Surrogate-model predictions

compound  theory  specific interface energy γ_i [J m-2]
Sc₃RuC₄/GaN(0001) metal-semiconductor junction  ML-r2SCAN  0.1
Ti₂AlC/AlSb(001) metal-semiconductor junction  ML-r2SCAN  0.8
PtSn/BAs(110) metal-semiconductor junction  ML-r2SCAN  1.3
ScGa₃/InGaP₂(001) metal-semiconductor junction  ML-r2SCAN  0.1
Nb₂Se₃/CdSe(0001̄) metal-semiconductor junction  ML-r2SCAN  0.6
Y₃Au₂/4H-SiC(0001̄) metal-semiconductor junction  ML-r2SCAN  1.3
Li on AlGaN2(10-10)  ML-r2SCAN  -0.1
VN on BeTe(001)  ML-r2SCAN  0.6